We used a machine-learned model to estimate what the named method would give for every value below; these are not calculations or measurements. Some random noise has been added.

Evaluating the binding energy (cost of moving the two defects far apart, all species neutral) for θ-Al2O3 containing S at an interstitial site and Bi occupying one O site as nearest neighbours with surrogate HSE06 gives 0.8 eV.
Result for interstitial Pt in the first coordination shell of a single Sb atom replacing B in cubic BN, surrogate HSE06 level, pair stabilization energy (energy saved by combining two neutral defects into a neutral complex): 2.3 eV.
According to surrogate HSE06, the pairing energy (isolated neutral defects minus neutral pair, positive if bound) for a single Ge atom replacing Mo adjacent to the Pt-on-Mo substitution in monolayer MoSe2 equals 1.7 eV.
If you need the defect-pair binding energy for a substitutional Se atom immediately neighbouring the Hf_i defect in C (remark: all defects neutral), surrogate HSE06 gives about 0.6 eV.
For an extra H atom between lattice sites and a single Au interstitial on neighbouring sites in litharge-type SnO (remark: all defects neutral), the surrogate HSE06 pairwise binding energy is 0.21 eV.
For a pair of adjacent defects in monolayer MoS2 comprising a single Ta adatom and the Ag adatom, the surrogate HSE06 pair binding strength (energy by which the neutral pair lies below its separate neutral constituents) is 1.0 eV.
For the pair binding energy (neutral charge states, negative if unbound) for a single Re atom replacing W and the Ti adatom in adjacent positions in the monolayer WS2 lattice, the surrogate HSE06 value is about 2.4 eV.
Here the neutral-state binding energy for Cl at a site normally held by P in the first coordination shell of Br on the P sublattice in zinc-blende GaP is given by surrogate HSE06 as -0.2 eV.
Question: For a pair of adjacent defects in GaAs (F-43m) comprising a single Na interstitial and the Nb-on-Ga substitution, what is the pair dissociation energy (energy needed to split the neutral pair into isolated neutral defects) in surrogate HSE06? Answer: about 0.51 eV.
For the defect-pair binding energy for zinc-blende GaP containing Ru at a site normally held by Ga and an interstitial H atom as nearest neighbours (remark: all defects neutral), the surrogate HSE06 value is about 1.5 eV.
Surrogate HSE06 puts the binding energy (separated minus paired, all defects neutral) for the first-neighbour pair formed by the Bi-on-O substitution and the C_O substitutional defect in cuprite Cu2O at about 0.3 eV.
